Estimated by a model fitted to DFT

Within ML-r²SCAN+rVV10, tetragonal GeO2(110) with a Cd(10-10) overlayer (remark: this method failed a lab check: work of separation) is found to have a work of interfacial separation of 0.9 J/m2. Within ML-r²SCAN+rVV10, FePt(001) with a Pt2Si(112) overlayer is found to have a work of interfacial separation of 4 J/m2. Within ML-r²SCAN+rVV10, RuTe2(100) with a BaPd(010) overlayer (remark: this method failed a lab check: work of separation) is found to have a work of interfacial separation of 1.4 J/m2. Within ML-r²SCAN+rVV10, Zr5Si3(0001) with a Ti5Al2C3(0001) overlayer is found to have a work of interfacial separation of 4 J/m2. Within ML-r²SCAN+rVV10, LaTaO4(100) with a Cu3NbSe4(110) overlayer is found to have a work of interfacial separation of 0.8 J/m2. Pnma CaSnO3(100) on Pnma LaGaO3(001) was studied in ML-r²SCAN+rVV10, where its work of interfacial separation equals 3.1 J/m2. Im-3m W(110) on P-3m1 La2O2S(0001) was studied in ML-r²SCAN+rVV10 (remark: this method failed a lab check: work of separation), where its work of interfacial separation equals 1.5 J/m2. I-42m Zr3GeO8(001) on Immm K2PtS2(001) was studied in ML-r²SCAN+rVV10, where its work of interfacial separation equals 0.6 J/m2. GaAs(100) with a SrHfO3(101) overlayer was studied in ML-r²SCAN+rVV10, where its work of interfacial separation equals 1.4 J/m2. Within ML-r²SCAN+rVV10, Pm-3m SrTl(100) on Im-3m Ir3Ge7(100) is found to have a work of interfacial separation of 2.2 J/m2. Within ML-r²SCAN+rVV10, Fm-3m Cu(110) on Pnma ThS2(001) (remark: this method failed a lab check: work of separation) is found to have a work of interfacial separation of 1.6 J/m2. Within ML-r²SCAN+rVV10, CdTe(100) with a ScAl3(100) overlayer (remark: this method failed a lab check: work of separation) is found to have a work of interfacial separation of 0.9 J/m2. Rb2Se3(110) with a Nb(111) overlayer was studied in ML-r²SCAN+rVV10 (remark: this method failed a lab check: work of separation), where its work of interfacial separation equals 2.9 J/m2. YH2(111) with a CoB(001) overlayer was studied in ML-r²SCAN+rVV10, where its work of interfacial separation equals 2.8 J/m2. Sr3SiO(010) with an InTaO4(010) overlayer was studied in ML-r²SCAN+rVV10, where its work of interfacial separation equals 1.6 J/m2. Within ML-r²SCAN+rVV10, Pm-3m ZrRh3(100) on Pbam Ru5Si3(010) is found to have a work of interfacial separation of 4.5 J/m2. BaO(100) with a NbB2(11-20) overlayer was studied in ML-r²SCAN+rVV10 (remark: this method failed a lab check: work of separation), where its work of interfacial separation equals 1.4 J/m2. Mo3Ga(110) with a Cs(110) overlayer was studied in ML-r²SCAN+rVV10, where its work of interfacial separation equals 1.1 J/m2. hexagonal GaN(10-10) with an IrGe4(10-10) overlayer was studied in ML-r²SCAN+rVV10 (remark: this method failed a lab check: work of separation), where its work of interfacial separation equals 1.8 J/m2. Within ML-r²SCAN+rVV10, Sr2PdO3(001) with a TiO2(110) [P4_2/mnm] overlayer is found to have a work of interfacial separation of 0.8 J/m2. ScPt3(100) with a Zr3Ge(100) overlayer was studied in ML-r²SCAN+rVV10, where its work of interfacial separation equals 4.8 J/m2. Pm-3m SrTiO3(110) on Ia-3 Pr2O3(110) was studied in ML-r²SCAN+rVV10, where its work of interfacial separation equals 1.6 J/m2. Fm-3m Au(110) on P63/mmc MoSe2(0001) was studied in ML-r²SCAN+rVV10 (remark: this method failed a lab check: work of separation), where its work of interfacial separation equals 0.9 J/m2. Within ML-r²SCAN+rVV10, CaSe(100) with a ZnSnP2(110) overlayer is found to have a work of interfacial separation of 0.4 J/m2. Within ML-r²SCAN+rVV10, MnIr(112) with a HfTe2(0001) overlayer is found to have a work of interfacial separation of 1.3 J/m2. Pm-3m VTc(110) on Pm-3m BaNbO3(110) was studied in ML-r²SCAN+rVV10, where its work of interfacial separation equals 2.3 J/m2. Within ML-r²SCAN+rVV10, ScNiBi(110) with a MgF2(100) overlayer is found to have a work of interfacial separation of 0.5 J/m2. Pt(111) with a TaSb2(10-1) overlayer was studied in ML-r²SCAN+rVV10, where its work of interfacial separation equals 2.5 J/m2. Within ML-r²SCAN+rVV10, P63/mcm Sc5Si3(10-10) on R-3m CuRhO2(01-12) (remark: this method failed a lab check: work of separation) is found to have a work of interfacial separation of 3.6 J/m2. an Au(001) coating on β-silicon nitride-structured Si3N4(0001) was studied in ML-r²SCAN+rVV10 (remark: this method failed its lab check), where its work of separation (WoS) equals 1.1 J/m2. MgCu2(110) with a Ni2B(211) overlayer was studied in ML-r²SCAN+rVV10, where its work of interfacial separation equals 3.5 J/m2. NiMnSb(100) with a BaNbO3(100) overlayer was studied in ML-r²SCAN+rVV10, where its work of interfacial separation equals 2.7 J/m2.